1. tetragonal Cu-Ga-Al compound CuGa₂Al₂ (100) surface (space group I4/mmm): ML-r²SCAN WF 4.3 eV
2. tetragonal zirconium selenide (Zr₃Se₂) (space group I4/mmm), (105)-oriented surface: ML-r²SCAN WF 3.7 eV
3. orthorhombic Zr-W-Mo compound ZrWMo (301) surface (space group Imma): ML-r²SCAN WF 3.8 eV
4. cubic Zr-Mo-Os-Ru compound Zr₈MoOs₃Ru₄ (110) surface (space group Fm3̄m): ML-r²SCAN WF 4.2 eV
5. TaNi (space group C2221), (041) surface: ML-r²SCAN WF 4.4 eV
6. CrP2 (space group C2/m), (100) surface: ML-r²SCAN WF 5.0 eV
7. rhombohedral sodium uranium cerium sulfide (NaU₂CeS₄) (space group R3̄m), (101̄7)-oriented surface: ML-r²SCAN WF 2.6 eV
8. tetragonal gold zinc antimonide (Au₂Zn₂Sb) (space group I4/mmm), (001)-oriented surface: ML-r²SCAN WF 4.6 eV
9. tetragonal Cu-Ag-Au compound CuAg₂Au (001) surface (space group I4/mmm): ML-r²SCAN WF 4.4 eV
10. orthorhombic lithium boride (LiB) (space group Cmcm), (101)-oriented surface: ML-PBEsol WF 2.9 eV
11. orthorhombic platinum germanide (Pt₁₇Ge₉) (space group Amm2), (010)-oriented surface: ML-r²SCAN WF 5.0 eV
12. monoclinic Cu-Al compound Cu₁₁Al₉ (601̄) surface (space group C2/m): ML-r²SCAN WF 4.6 eV